# Machine-learning estimates for materials that may not exist

With ML-r2SCAN+rVV10 and r2SCAN, we obtain for Y₃AlSe₆ (Cmc2₁) a polaron effective mass m_p* (holes) of 1.1 m_e.
Calculations on Sc3Al3C2O5 (P63/mmc) with ML-r2SCAN meta-GGA yield a polaron effective mass m_p* (holes) of 1.0 m_e.